{"formula": "(La₂O₃)₀.₂₉₁(Al₂O₃)₀.₂₀₁(HfO₂)₀.₄₁₈(SiO₂)₀.₀₉ glass", "xc": "ML-r2SCAN+rVV10", "remark": "a learned potential made the glass", "material density [g cm⁻³]": 6.3}
{"formula": "glassy W₅₄Zr₁₁B₃₅", "xc": "ML-r2SCAN", "remark": "a learned potential made the glass", "material density [g cm⁻³]": 14.2}
{"formula": "amorphous Sn50Zn33Si10Ga7 oxide", "xc": "ML-r2SCAN+rVV10", "remark": "a learned potential made the glass", "material density [g cm⁻³]": 5.8}
{"formula": "Ge₉Si₁₃Te₂₃Se₅₅ glass", "xc": "ML-r2SCAN+rVV10", "remark": "a learned potential made the glass", "material density [g cm⁻³]": 4.2}
{"formula": "amorphous B49La30Al21 oxide", "xc": "ML-r2SCAN+rVV10", "remark": "a learned potential made the glass", "material density [g cm⁻³]": 4.0}
{"formula": "glassy Cu₇₈Sr₁₉W₃", "xc": "ML-r2SCAN", "remark": "a learned potential made the glass", "material density [g cm⁻³]": 6.8}
{"formula": "amorphous Si34Te47Se19", "xc": "ML-r2SCAN+rVV10", "remark": "a learned potential made the glass", "material density [g cm⁻³]": 4.0}
{"formula": "amorphous Lu64Si22Ni14 oxide", "xc": "ML-r2SCAN+rVV10", "remark": "a learned potential made the glass", "material density [g cm⁻³]": 7.6}
{"formula": "amorphous Si63Al23La14 oxynitride with 40% N", "xc": "ML-r2SCAN+rVV10", "remark": "a learned potential made the glass", "material density [g cm⁻³]": 3.5}
{"formula": "Si₀.₅₅Y₀.₄₅O₀.₈₆₉N₀.₆₀₄ glass", "xc": "ML-r2SCAN+rVV10", "remark": "a learned potential made the glass", "material density [g cm⁻³]": 4.0}
{"formula": "amorphous Nb38Ta35Ge27 oxide", "xc": "ML-r2SCAN+rVV10", "remark": "a learned potential made the glass", "material density [g cm⁻³]": 5.2}
{"formula": "amorphous Si30B28Ti26Ir16 oxide", "xc": "ML-r2SCAN+rVV10", "remark": "a learned potential made the glass", "material density [g cm⁻³]": 3.4}
{"formula": "amorphous Ir68Al32 oxide", "xc": "ML-r2SCAN+rVV10", "remark": "a learned potential made the glass", "material density [g cm⁻³]": 7.2}
{"formula": "(Ta₂O₅)₀.₆₃₆(GeO₂)₀.₃₀₅(Bi₂O₃)₀.₀₅₉ glass", "xc": "ML-r2SCAN+rVV10", "remark": "a learned potential made the glass", "material density [g cm⁻³]": 7.0}
{"formula": "amorphous Co71P22Ta7", "xc": "ML-r2SCAN", "remark": "a learned potential made the glass", "material density [g cm⁻³]": 9.1}
{"formula": "amorphous Fe50B25Co21Y4", "xc": "ML-r2SCAN", "remark": "a learned potential made the glass", "material density [g cm⁻³]": 7.2}
{"formula": "Ga₄₀As₆₀ glass (at.%)", "xc": "ML-r2SCAN+rVV10", "remark": "a learned potential made the glass", "material density [g cm⁻³]": 5.2}
{"formula": "Co₇₇Zr₆P₉H₈ glass", "xc": "ML-r2SCAN", "remark": "a learned potential made the glass", "material density [g cm⁻³]": 8.1}
{"formula": "a-Si₀.₆₆Sr₀.₂₅Al₀.₀₉O₁.₇", "xc": "ML-r2SCAN+rVV10", "remark": "a learned potential made the glass", "material density [g cm⁻³]": 3.0}
{"formula": "(ZrO₂)₀.₈₃(Ga₂O₃)₀.₁₇ glass", "xc": "ML-r2SCAN+rVV10", "remark": "a learned potential made the glass", "material density [g cm⁻³]": 5.4}
{"formula": "La₀.₅₁Al₀.₃₂Hf₀.₁₇O₀.₉₂₉N₀.₄₃₇ glass", "xc": "ML-r2SCAN+rVV10", "remark": "a learned potential made the glass", "material density [g cm⁻³]": 6.1}
{"formula": "amorphous Ag26Se64Te10", "xc": "ML-r2SCAN+rVV10", "remark": "a learned potential made the glass", "material density [g cm⁻³]": 6.0}
{"formula": "amorphous Ca26Se58Te16", "xc": "ML-r2SCAN+rVV10", "remark": "a learned potential made the glass", "material density [g cm⁻³]": 4.4}
{"formula": "(HfO₂)₀.₈₅₇(Y₂O₃)₀.₀₉₁(La₂O₃)₀.₀₅₁ glass", "xc": "ML-r2SCAN+rVV10", "remark": "a learned potential made the glass", "material density [g cm⁻³]": 8.5}